Approximate values from a learned model for materials that may not exist:

According to ML-r2SCAN+rVV10, LaPd5Sn (space group Pbam) has a bulk modulus of 133 GPa.